Estimated by a model fitted to DFT

Pd (001)/LaGaO3 (010) stack by ML-predicted r2SCAN+rVV10 (remark: this method failed a lab check: a work of adhesion's change between two substrates) → W_sep 2.04 J/m²